Surrogate-model predictions

{"formula": "zircon-type HfSiO4", "case": "substitutional La on the Hf site immediately neighbouring an extra F atom between lattice sites", "xc": "ML-HSE06", "remark": "shallow levels aren't counted", "transition level above valence band (0/-1) [eV]": 1.26}
{"formula": "HfZrO4", "sg": "Pc", "case": "Sc at a Hf site beside Lu at a Hf site, an ordered alloy", "xc": "ML-predicted HSE06", "binding energy associated with Lu_Hf(0) + Sc_Hf(0) → Lu_Hf–Sc_Hf(0) [eV]": 0.87}